Estimates for ideal, clean interfaces

ML-predicted r2SCAN+rVV10 gives tetragonal SrNb4O6(001) grown on hexagonal CuI(10-10) (remark: this method failed a lab check: work of separation) an interfacial work of separation of 0.76 J m-2.